Predictions of a model fitted to DFT for materials that may not exist (not simulated directly):

Compound & Theory & Remark & Electron barrier from the first layer into the second [eV] \\
\hline
InxAl1−xAs (x = 0.5)/InxAl1−xAs (x = 0.125) interface (substrate: GaSb(110)) & ML-HSE06 + SOC & this method failed a lab check & 0.4 \\